Approximate values: calculated results with some random noise added.

We report the approximate r2SCAN (Ansatz, unrelaxed) shift in the Schottky barrier for electrons for B substituting for Si in plane 5 (site 4, 4 Si neighbors) at the a-Ti0.33Si0.67/Si interface, sample 4 as 1.14 eV.
Applied to As substituting for Si in plane 4 (site 1, 4 Si neighbors) at the a-Co0.50Si0.50/Si interface, sample 1, approximate HSE06+SOC gives the shift in the Schottky barrier for electrons as -0.7 eV.
Checked the approximate r2SCAN (VASP, relaxed, k points: 4) shift in the Schottky barrier for electrons for sample 2 of silicon contacted by amorphous Co0.50Si0.50 with the Si atom at site 4 of plane 2 (adjacent to 1 Co and 4 Si) replaced by S and got -0.55 eV.
For arsenic incorporated interstitially in an amorphous Ti0.50(Si,Ge)0.50 film contacting Si0.5Ge0.5 (site 3 of sample 17, with 3 titanium, 2 germanium and 2 silicon neighbors), the shift in the Schottky barrier for electrons at the approximate r2SCAN (VASP, unrelaxed, k points: 2) level of theory is -0.09 eV.
Approximate r2SCAN (VASP, relaxed, k points: 3, spin orbit: False) | Sb substituting for Ge in plane 4 (site 6, 2 Ge and 2 Si neighbors) at the a-Ti0.50(Si,Ge)0.50/Si0.5Ge0.5 interface, wide sample 6 | shift in the Schottky barrier for electrons | about -0.43 eV
